All values below are estimates from a machine-learned model of what the named method would give, not calculations or measurements. Some random noise has been added.

Our ML-estimated r2SCAN estimate of the segregation energy (dopant energy at the best interface site minus that inside the semiconductor) for the Pt interstitial at the junction of Sr5Ge3 and SiGe(001) (remark: an idealized interface) is about -2.3 eV.
The entry for a single Li interstitial sitting between the Rh2Sn film and the Si(111) surface (remark: an idealized interface) records the ML-estimated r2SCAN bulk-to-interface transfer energy (dopant energy at the best interface site minus that in the semiconductor) as about -1.15 eV.
When Cu (fcc) on Si(110) with Ge on a host lattice site at the interface (remark: an idealized interface) is treated with ML-estimated r2SCAN, the dopant segregation energy is about 0.20 eV.
The minimum segregation energy (interface minus semiconductor interior, at the most favourable site) that ML-estimated r2SCAN assigns to an interface between Ni2Ge and Ge(001) containing Mg on a host lattice site (remark: an idealized interface) is -1.83 eV.
Question: For the Pd interstitial at the junction of ScGe and Si(110) (remark: an idealized interface), what is the solute segregation energy (energy with the dopant at its preferred interface site less that with it in the semiconductor) in ML-estimated r2SCAN? Answer: about -1.77 eV.
Using ML-estimated r2SCAN, we find that the interfacial dopant segregation energy for Se occupying one Si site at the interface of Pt (fcc) on Si(111) (remark: an idealized interface) is -1.7 eV.
The segregation energy per dopant atom for the Cu_i defect at the ZrMo2 (relaxed from COD 1522745)/SiGe(110) interface (remark: an idealized interface), according to ML-estimated r2SCAN, is -2.4 eV.
The entry for CaGe (CrB type) on SiGe(001) with the S interstitial at the interface (remark: an idealized interface) records the ML-estimated r2SCAN segregation energy (final minus initial energy as the dopant leaves the semiconductor interior for the best interface site) as about -3.72 eV.
For the segregation energy (negative when the best interface site is more stable than a site inside the semiconductor) of C substituting for Si at the interface between Cd (hcp) and Si(110) (remark: an idealized interface), ML-estimated r2SCAN yields about -0.4 eV.
